Task: estimate the ML-r²SCAN+rVV10 result for amorphous (SiO2)0.638(MgO)0.281(La2O3)0.081 (remark: a learned potential made the glass).
Answer: density (d) 3.30 g/cc

Q: What does ML-r2SCAN give for the (110) surface of SrSe3O8 (P42/m) (from the bulk band edges)?
A: The ionization potential (IP) is 6.18 eV.

Task: estimate the ML-r2SCAN result for RhSi (rhodium silicide) (P6_3/mmc).
Answer: electron-phonon resistivity at 300 K 15.6 uOhm cm

Q: What does ML-r2SCAN give for Ba3GaAs3 (Cmce)?
A: The electronic dielectric permittivity εel (r2SCAN meta-GGA) is 8.9.